{"compound": "(001)-oriented CsSb4F13 surface", "space_group": "I-4, tetragonal", "system": "from the bulk band edges", "method": "ML-r2SCAN", "ionisation energy [eV]": 7.55}
{"compound": "Co2NiPd6", "space_group": "Fmmm, orthorhombic", "method": "ML-r2SCAN", "predicted band gap E_g [eV]": 0.00}
{"compound": "Zr0.72Ta0.15Si0.13 metallic glass", "method": "ML-r2SCAN", "remark": "a learned potential made the glass", "ΔE_form [eV/atom]": -0.12}
{"compound": "a-Al0.33B0.29Y0.21Si0.17O1.58", "method": "ML-r²SCAN+rVV10", "remark": "a learned potential made the glass", "density ρ [g/cc]": 3.22}
{"compound": "MgHgSe2", "space_group": "P-4m2, tetragonal", "system": "lithium interstitial defect", "method": "ML-DD-RSH-CAM", "remark": "further charges may be stable", "(1+/0) level relative to the valence band maximum [eV]": 1.99}
{"compound": "Cd(0001) on ZnWO4(010)", "method": "ML-r²SCAN+rVV10 with HSE06 band edges", "electron barrier height [eV]": 0.45}
{"compound": "a-Ge0.9Mg0.1O1.9/AlGaAs2 interface", "method": "ML-r²SCAN with hybrid band edges", "remark": "a learned potential made the glass; this method failed a lab check", "electron barrier height [eV]": 0.02}
{"compound": "Na3Ni2AgAs4Pd2", "space_group": "Pnma", "method": "ML-r2SCAN", "plasma energy ħω_p [eV]": 3.25}
{"compound": "a-Si0.56Sc0.36La0.08O1.78", "method": "ML-r2SCAN", "remark": "a learned potential made the glass", "energy of formation per atom [eV/atom]": -3.25}
{"compound": "NaBaTiNbO6", "space_group": "R3m", "method": "ML-r2SCAN", "electronic part of the relative permittivity at the r²SCAN level": 5.25}
{"compound": "hexagonal CdSe(11-20)/γ-AgI(100)", "method": "ML-r²SCAN+rVV10 with HSE06 band edges", "valence band step from AgI to CdSe [eV]": -0.23}
{"compound": "amorphous silicon strontium boron oxynitride (Sr/(Si+Sr+B) = 0.38, B/(Si+Sr+B) = 0.03, N/(N+O) = 0.5)", "method": "ML-r²SCAN+rVV10", "remark": "a learned potential made the glass", "ΔE_form [eV/atom]": -2.17}